Output of a DFT surrogate for real and hypothetical materials

compound	symmetry	case	functional	remark	result
CaP$_{2}$O$_{4}$	#14	(101) facet	ML-r²SCAN	-	surface energy per unit area 0.33 J m⁻²
ZrRuSi on Ge(110)	-	-	ML-r²SCAN	-	energy per unit interface area 0.87 J m⁻²
LiRhTe$_{2}$	#164	vacancy-mediated rhodium self-diffusion, path: the easiest	ML-r2SCAN on a learned potential's paths	-	migration barrier E$_{m}$ 1.79 eV
PrN(100)/ZnP$_{2}$(001) stack	-	-	ML-r2SCAN+rVV10 with HSE06 band edges	4f levels left out	valence-band edge of PrN above that of ZnP$_{2}$ 0.29 eV